Rough figures, taken from calculations and perturbed at random.

Within the approximate HSE06 approximation, the binding energy (positive if they attract) (B_C(-1) + Ge_C(0) + 2 h⁺ → B_C–Ge_C(+1)) for a substitutional boron dopant neighboring a substitutional germanium dopant in diamond (C) takes the value about 1.0 eV.
Property: binding energy (positive if they attract) (F_O(-1) + v_O(-1) → F_O–v_O(-2)); system: substitutional fluorine on the oxygen site neighboring a vacancy on the oxygen sublattice in corundum (Al$_2$O$_3$) (remark: F_O–v_O(-2) has rearranged away from the named sites); approximate r2SCAN value: about 1.36 eV.
Here the binding energy (positive if they attract) (B_Si(-1) + B_Si(0) → B_Si–B_Si(-1)) for substitutional boron on the silicon site neighboring substitutional boron on the silicon site in beta-Si$_3$N$_4$ is given by approximate HSE06 as 0.36 eV.
Result for substitutional aluminum on the silicon site neighboring substitutional oxygen on the carbon site in 4H-SiC (P6$_3$mc), approximate r2SCAN level, binding energy (positive if they attract) (Al_Si(-1) + O_C(0) → Al_Si–O_C(-1)): about 0.96 eV.
In the approximate HSE06 description of substitutional hafnium on the aluminum site neighboring substitutional nitrogen on the oxygen site in θ-Al$_2$O$_3$, the binding energy (positive if they attract) (Fermi level at the conduction band's bottom) is about -0.49 eV.
For the binding energy (positive if they attract) (C_O(-2) + Ta_Hf(-3) → C_O–Ta_Hf(-5)) for substitutional carbon on the oxygen site neighboring substitutional tantalum on the hafnium site in polar orthorhombic HfO$_2$ (Pca2$_1$) (remark: some electrons of C_O–Ta_Hf(-5) may be the host's own; C_O–Ta_Hf(-5) may not be converged; some electrons of Ta_Hf(-3) may be the host's own), the approximate HSE06 value is about 0.05 eV.
Modelling substitutional beryllium on the aluminum site neighboring substitutional carbon on the nitrogen site in wurtzite AlN with approximate r2SCAN, one finds that the binding energy (positive if they attract) (Be_Al(-1) + C_N(-1) → Be_Al–C_N(-2)) is -0.7 eV.
The predicted binding energy (positive if they attract) (Cl_C(0) + O_i(0) → Cl_C–O_i(0)) for substitutional chlorine on the carbon site neighboring oxygen in an interstitial position in 4H-SiC (P6$_3$mc), using approximate r2SCAN, is about 3.2 eV.
